interface of Ga0.6875In0.3125As with In0.25Al0.75As0.8125Sb0.1875, strained to InP (110) | ML-HSE06 + SOC (remark: this method failed a lab check) | valence band lineup (first layer measured from the second layer): 0.19 eV